Learned estimates of DFT results for real and hypothetical materials

crystal, symmetry, system, theory, remark, result
triclinic C13H11N3O2 (10-2), P-1, from the bulk band edges, ML-r²SCAN, -, ionisation energy 5.40 eV
cubic Ca2MnPbO6, Fm-3m, -, ML-r2SCAN+U, without LO-TO splitting, highest-frequency Γ mode without LO–TO splitting 715 cm⁻¹
YLu3Al2Ga2, C2/m, -, ML-r²SCAN, -, K_0 73 GPa
rhombohedral BaSnTe2, R-3m, -, ML-r²SCAN, -, mean κ_lat at 300 K with no phonon–isotope scattering (r2SCAN phonon BTE) 0.88 W m⁻¹ K⁻¹
Ni(001) bonded to B-ended ReB2(0001), -, -, ML-r2SCAN+rVV10, this method failed a lab check, reversible work per unit area to separate the interface into two free surfaces 4.15 J/m^2
a-(Zr0.81Ge0.19)O2, -, -, ML-r2SCAN+rVV10, a learned potential made the glass, per-atom formation energy -3.30 eV per atom
PrCu12Ni5Sb8, Cm, -, ML-r²SCAN, 4f levels left out, predicted energy gap 0.00 eV
cubic SiC2N4(100)/tetragonal SnO2(100) interface, -, -, ML-r2SCAN+rVV10 with HSE06 band edges, -, VBM of SiC2N4 relative to SnO2 1.56 eV
monoclinic Na10LiTm11O22, Cm, -, ML-r²SCAN, -, formation energy from the elements -3.09 eV per atom
single-layer PbI2/1T-TaSe2, -, -, ML-r2SCAN+rVV10, -, unrelaxed work of separation W_sep 0.21 J/m^2
trigonal mercury selenide (HgSe), P3221, F substitutional on Se, "an ML model of the study of a defect (r2SCAN+rVV10, against HSE06's band edges)", further charges may be stable, defect formation energy at mid-gap under the most favorable growth conditions 0.76 eV
cubic manganese telluride (MnTe), Fm-3m, (100) surface, ML-r²SCAN, -, ionisation energy 4.56 eV
hexagonal YMgPd2As2 (10-12), P63/mmc, -, ML-r²SCAN, -, workfunction 4.16 eV
olivine-type BeAl2O4(010) with a tetragonal TeO2(101) overlayer, -, -, ML-r2SCAN+rVV10, this method failed a lab check, work per unit area to separate the interface into two free surfaces 1.13 J/m^2
single-layer ZrSe2/Cu(110), -, -, ML-r2SCAN+rVV10 with HSE06 band edges, this method failed a lab check, barrier height Φ_Bn 0.24 eV
orthorhombic cadmium indium sulfide (CdIn2S4), Pnnm, -, ML-r2SCAN+rVV10, -, mean κ_lat at 300 K with no phonon–isotope scattering (r2SCAN phonon BTE) 2.95 W m⁻¹ K⁻¹
monolayer h-BN on Co(10-10), -, -, ML-r2SCAN+rVV10, -, unrelaxed work of separation W_sep 0.53 J/m^2
In0.0625Al0.5Ga0.4375As0.875P0.125/AlAs0.75Sb0.25 on GaAs(110), -, -, ML-HSE06 + spin-orbit coupling, this method failed a lab check, CBM of AlAs0.75Sb0.25 relative to In0.0625Al0.5Ga0.4375As0.875P0.125 -0.37 eV
a-Zr31.4Si6.9O32.1N29.6, -, -, ML-r2SCAN+rVV10, a learned potential made the glass, Young's modulus 148 GPa
rhombohedral BiAlO3 (10-14), R-3c, -, ML-r2SCAN+rVV10, -, surface formation energy 1.23 J/m^2
orthorhombic Sr2Ti2Cu3AuS8 (010), I222, from the bulk band edges, ML-HSE, -, ionisation energy 5.62 eV
CdNb–SiO2 interface, -, -, ML-r²SCAN, a learned potential made the glass, unrelaxed work of separation 0.27 J/m^2
tetragonal Hf3AlMo6SeN4, P-421m, -, ML-r²SCAN, -, Drude plasma energy ħΩ_p 3.46 eV
cubic lanthanum (La), Fm-3m, dilute Sn solute, ML-r²SCAN, -, solution energy referenced to the solute's elemental chemical potential -1.79 eV